Surrogate-model predictions for materials that may not exist:

crystal & symmetry & functional & G [GPa] \\
\hline
GaHfTe & No. 129 & ML-GGA-PBEsol & 55 \\
MnPa$_6$C$_3$N$_{18}$O$_3$ & P$\bar{3}$m1, trigonal & ML-r²SCAN & 52 \\
Rb$_2$UTeSb$_2$O$_{12}$ & No. 12 & ML-r²SCAN & 43.4 \\
OsSeCl & I-4m2 & ML-r²SCAN & 31.6 \\
Si2IrPd & P4/mmm & ML-r²SCAN & 71 \\
K$_7$YIn$_{22}$CuPt$_7$ & No. 3 & ML-r2SCAN+rVV10 & 17.6 \\
Ca$_5$Mg$_4$(AsO$_4$)$_6$ & No. 98 & ML-r²SCAN & 57 \\
Ru$_{18}$C$_{12}$Te$_5$ & No. 162 & ML-r²SCAN & 64 \\